Estimates, from a fitted model

# ML-estimated thermal conductivity [W/(m K)]; ML-estimated Debye temperature Θ_D [K]; ML-estimated atomic volume [Å³]; ML-estimated bulk modulus [GPa]; ML-estimated formation enthalpy [eV/atom]
ScNiCd: 24.1, 300, 17.61, 95, -0.39
Na2SiSO6: 2.36, 531, 11.59, 60, -2.3
Pb0.96Bi0.04S: 1.51, 189, 26.2, 52, -0.49
AgRhSCl2: 1.06, 199, 20.0, 54, -0.62
CsPdF3: 2.72, 235, 17.74, 51, -2.2
Cu3NbS3.48Se0.52: 2.83, 288, 20.4, 44.8, -0.69
FeMn1.577Cr0.323O4: 4.72, 509, 10.72, 162, -2.0
RbLu5Ga2Sb7: 3.68, 190, 28.9, 49.7, -0.80